Approximate values from a learned model for known or invented materials (not first-principles results).

Ba2Na2F11 (space group P32) | ML-r²SCAN+U | hole effective mass mh* 17 m₀
Zn6In3GaAl2S15 (space group P31m) | ML-HSE | estimated energy gap 1.9 eV
a-Y0.5Si0.5O1.5N0.17 deposited on 4H-SiC | ML-r²SCAN with hybrid band edges (remark: a learned potential made the glass; this method failed a lab check) | CBO (barrier for electrons) 1.5 eV
AgCuF3 (space group P21/c) | ML-r²SCAN | high-frequency dielectric constant ε∞ 3.4